Machine-learning estimates, not calculations

formula  functional  remark  W_sep [J/m2]
film of silver(III) oxide (110) [Fdd2] on KInTe2(110) [I4/mcm]  surrogate r2SCAN+rVV10  -  1.7
film of beryllium(10-10) [P63/mmc] on ScNi2(100) [Fd-3m]  surrogate r2SCAN+rVV10  -  3.98
film of Ca3AsN(100) [Pnma] on gallium phosphide (110) [F-43m]  surrogate r2SCAN+rVV10  -  0.71
film of Pd5B2(100) [C2/c] on titanium(10-11) [P63/mmc]  surrogate r2SCAN+rVV10  -  4.52
Fdd2 Y3Ge5(011) on Pm-3m TiIr3(110)  surrogate r2SCAN+rVV10  -  3.94
film of ZrW2(110) [Fd-3m] on TbHg(110) [Pm-3m]  surrogate r2SCAN+rVV10  -  3.46
iridium(001)–silicon nitride (10−10) (β-silicon nitride type) interface  surrogate r2SCAN+rVV10  this method failed its lab check  2.94
film of Ta2Te3(20-1) [C2/m] on titanium(III) oxide (0001) [R-3c]  surrogate r2SCAN+rVV10  -  1.12
film of dihafnium silicide (001) [I4/mcm] on scandium trialuminide (100) [Pm-3m]  surrogate r2SCAN+rVV10  -  3.96
film of Pd5B2(100) [C2/c] on Y3Ge4(001) [Cmcm]  surrogate r2SCAN+rVV10  -  3.14
Fd-3m ZrMo2(110) on I-4 ZnGa2Se4(100)  surrogate r2SCAN+rVV10  this method failed a lab check: work of separation  2.29
film of vanadium dihydride (110) [Fm-3m] on LiGa(111) [Fd-3m]  surrogate r2SCAN+rVV10  -  1.47